Approximate values: calculated results with some random noise added.

Evaluating the binding energy (positive if they attract) (between neutral defects) for the complex formed by a substitutional N impurity and a substitutional Bi impurity (NSi–BiSi) in diamond cubic Si (Fd-3m) with approximate HSE06 gives 1.34 eV.
Density functional theory with approximate r²SCAN+rVV10 with HSE06 band edges puts the conduction offset (film less substrate) for I-42d CuGaTe2(110) on I4/mmm Li2CN2(101) at about -2.47 eV.
Modelling the complex formed by a substitutional N impurity at the O site and a substitutional Al impurity at the Zr site (NO–AlZr) in monoclinic ZrO<sub>2</sub> (P2<sub>1</sub>/c) (remark: the host may rearrange around Al_Zr–N_O(0)) with approximate HSE06, one finds that the binding energy (positive if they attract) (between neutral defects) is about 2.42 eV.
Method: approximate PBE0; property: metastable transition level above valence band (-1/-2); structure: the complex formed by a missing Ga atom and a substitutional Ca impurity at the Ga site (VGa–CaGa) in beta-Ga<sub>2</sub>O<sub>3</sub> (remark: Ca_Ga–v_Ga can rearrange into a lower defect); value: about 2.9 eV.
For the segregation energy (from the interior of Si) of Cu_i at the Ge/Si(111) heterointerface (1.95×10¹⁴ cm⁻²) (remark: another sort of site lies lower), approximate HSE06 yields about 0.06 eV.
In the approximate r2SCAN description of the complex formed by a substitutional Sn impurity and a substitutional N impurity (SnSi–NSi) in diamond cubic Si (Fd-3m), the transition level above valence band (0/-1) is 0.77 eV.
Approximate HSE06 | interfacial Cd occupying Ga or In lattice sites in the In<sub>0.25</sub>Ga<sub>0.75</sub>N/GaN(0001) heterostructure (2.85×10¹⁴ cm⁻²) (remark: a nearly equal site gives another shift) | shift of the band offsets (In0.25Ga0.75N less GaN) | about 0.3 eV
Using approximate r²SCAN+rVV10 with HSE06 band edges, we find that the valence offset (film less substrate) for BeS(110) (F-43m) deposited on TlBr(110) (Pm-3m) is about 0.02 eV.
With the approximate r2SCAN functional, the migration barrier (within the (0 0 1) plane) for migration of the Ta interstitial in AlN (P6<sub>3</sub>mc, wurtzite, +2 charge state, unpaired electrons: 1) works out to 1.19 eV.
With exchange and correlation described by approximate HSE06, the transition level above valence band (0/-1) for the complex formed by a substitutional B impurity at the C site and a substitutional Al impurity at the Si site (BC–AlSi) in 4H-SiC is about 0.83 eV.
Going by approximate HSE06+SOC, the hole barrier from the first layer into the second for AlAs0.6875Sb0.3125/In0.375Ga0.625As on InP(001) should be about 0.0 eV.
The entry for a Σ = 5 (210) boundary in copper containing carbon in interstitial void 1 records the approximate r2SCAN segregation energy per defect as -0.85 eV.
The table lists the approximate r2SCAN activation energy of diffusion for Ru migration by the vacancy mechanism in Pt (Fm-3m, fcc, on Pt's site, paired with a vacancy of Pt) (remark: The final single points moved r2SCAN's barrier by -0.27 eV, so it depends on the k-points, or on which electronic state a run finds) as 2.6 eV.
The short answer is that the approximate dielectric-dependent hybrid+SOC electron barrier from the first layer into the second for the AgTaO<sub>3</sub>/AgNbO<sub>3</sub> heterojunction, coherently strained to (001)-oriented AgNbO<sub>3</sub> (remark: this method failed a lab check: barrier for electrons) is -0.82 eV.
The electron barrier for H-terminated diamond(110) covered by MoN (remark: this method failed its lab check), according to approximate r²SCAN with HSE06 band edges, is 5.01 eV.
